# Predictions of a model fitted to DFT for materials that may not exist

LaY3Te6 (space group P21/m), at 300 kelvin
functional: ML-r²SCAN+rVV10
κL (isotopically pure): 1.89 W/(m K)

SrPb3S4 (space group R-3m), temperature: 300
functional: ML-r²SCAN+rVV10
mean κ_lat at room temperature with no phonon–isotope scattering (r2SCAN phonon BTE): 1.34 W/(m K)

tin monoselenide (space group P2), at 300 kelvin
functional: ML-r²SCAN+rVV10
κL (isotopically pure): 1.42 W/(m K)

Rb4MnVSe6 (space group P1), at 300 kelvin
functional: ML-r²SCAN+rVV10
κL (isotopically pure): 0.36 W/(m K)

Ge6SiO8 (space group P63mc)
functional: ML-r2SCAN
mean κ_lat at room temperature with no phonon–isotope scattering (r2SCAN phonon BTE): 4.2 W/(m K)

SrYTaTe5 (space group C2/c)
functional: ML-r2SCAN
mean κ_lat at room temperature with no phonon–isotope scattering (r2SCAN phonon BTE): 0.76 W/(m K)

Cd3(BO3)2 (space group Pnnm), at 300 K
functional: ML-r²SCAN+U
κL (isotopically pure): 3.9 W/(m K)

LaSm2O3F3 (space group C2), at 300 kelvin
functional: ML-r2SCAN
κL (isotopically pure): 4.9 W/(m K)